Values estimated by a neural network for known or invented materials.

Crystal; Symmetry; Theory; Formation energy [eV/atom]
(NH4)2InF5; C2/c, no. 15; ML-r²SCAN+rVV10; -1.49
CaVNiBiPd5; C2/m, no. 12; ML-DFT (r2SCAN); -0.35
Cu2HfGa; Fm-3m, no. 225; ML-r²SCAN+rVV10; -0.30
Co3As2O4F4; P2_1/c, no. 14; ML-hybrid DFT (HSE06); -1.80
Mg2Bi7; R-3, no. 148; ML-r²SCAN+rVV10; 0.00
RaRh2VO6; Cmcm; ML-r²SCAN+U; -1.92
CuSbTe; C2/m; ML-r²SCANh; -0.05
Ca2AgGa3; Imm2, no. 44; ML-DFT (r2SCAN); -0.51
Be2HfO4; P4_322, no. 95; ML-DFT (r2SCAN); -3.17
CuInSnTe4; Fm-3m, no. 225; ML-r²SCAN+rVV10; -0.17
La16SnTe32Pb7; Pbcn, no. 60; ML-r²SCAN+rVV10; -1.43
Y5Zr3GaSi3; P4/mmm, no. 123; ML-DFT (r2SCAN); -0.63
La4RhH8; Pm-3m, no. 221; ML-DFT (r2SCAN); -0.68
Zr2SnGe; P1; ML-DFT (r2SCAN); -0.68
B2Cu5Al5; Pmmm, no. 47; ML-DFT (r2SCAN); -0.13
Pd3Te; I-4, no. 82; ML-r²SCAN+rVV10; -0.24